Surrogate-model predictions

At the ML-estimated r2SCAN+rVV10 level, cubic RuAl(100)/rhombohedral KErS2(0001) (remark: this method failed a lab check: work of separation) shows a work per unit area to separate the interface into two free surfaces of 0.64 J m-2.